Estimated by a model fitted to DFT

When the W_Ga-Zr_Ga complex in wurtzite GaN is calculated with estimated HSE06 (remark: shallow levels aren't counted), the energy of the +4/+3 transition below the conduction band bottom is 2.48 eV.